Surrogate-model predictions

When Bi on Si's site next to interstitial Co in diamond cubic Si (space group Fd-3m) is calculated with ML-estimated HSE, the binding energy (positive if they attract) (Bi_Si(+1) + Co_i(0) → Bi_Si–Co_i(+1)) is -0.03 eV. We ran ML-estimated HSE on Sc on Si's site next to interstitial H in alpha-quartz SiO2 (space group P3221) and found that its binding energy (positive if they attract) (between neutral defects) is 6.08 eV. We ran ML-predicted HSE on Y on C's site next to interstitial O in C (space group Fd-3m) (remark: shallow levels aren't counted) and found that its transition level above valence band (-1/-3) is 4.94 eV. We ran ML-r²SCAN on interstitial nitrogen (N$_\text{i}$) diffusion in bixbyite indium(III) oxide (charge state +1) and found that its migration barrier is 1.72 eV. When a titanium–oxygen defect pair (Ti$_\text{C}$–O$_\text{i}$) in 4H-silicon carbide (space group P6$_{3}$mc) is calculated with ML-predicted HSE, the binding energy (positive if they attract) (Ti_C(0) + O_i(0) → Ti_C–O_i(0)) is 1.11 eV. When a calcium–tin defect pair (Ca$_\text{Al}$–Sn$_\text{Al}$) in θ-aluminum oxide (space group C2/m) is calculated with estimated HSE, the binding energy (positive if they attract) (Ca_Al(-1) + Sn_Al(-1) → Ca_Al–Sn_Al(-2)) is -0.22 eV. We ran ML-estimated HSE on an arsenic–potassium defect pair (As$_\text{Hf}$–K$_\text{i}$) in baddeleyite-type hafnia and found that its binding energy (positive if they attract) (Fermi level at the conduction band's bottom) is 1.21 eV. We ran estimated r²SCAN on diffusion of zinc-site manganese via zinc vacancies in zinc selenide (charge state +1) and found that its migration barrier is 1.63 eV. When interstitial tin (Sn$_\text{i}$) diffusion in orthorhombic disilicon dinitride oxide (charge state +2) is calculated with ML-predicted r²SCAN, the migration barrier is 0.9 eV. When Sn on Al's site next to a vacancy of Al in wurtzite AlN (space group P63mc) is calculated with ML-HSE, the binding energy (positive if they attract) (Sn_Al(+1) + v_Al(-3) → Sn_Al–v_Al(-2)) is 1.86 eV. When a barium–phosphorus defect pair (Ba$_\text{Si}$–P$_\text{N}$) in β-silicon nitride is calculated with ML-HSE (remark: shallow levels aren't counted), the transition level above valence band (+1/0) is 1.46 eV. When Sc on Ga's site next to a vacancy of O in β-Ga2O3 (space group C2/m) is calculated with estimated HSE, the binding energy (positive if they attract) (Sc_Ga(0) + v_O(+2) → Sc_Ga–v_O(+2)) is -0.09 eV.